Predictions of a model fitted to DFT.

MgY/Cd2SeTe (001) interface by ML-DFT-r2SCAN → areal energy density of the interface -1.88 J/m²